# ML estimates for known or invented materials

ML-r2SCAN+rVV10 predicts that a GaSe₃Y(112̄3) slab (space group R3c, No. 161) has a surface energy of 0.56 J/m2.
ML-DFT (r2SCAN) predicts that a DyTbTe₂(011̄2) slab (space group R3̄m, No. 166) has a surface energy of 0.54 J/m2.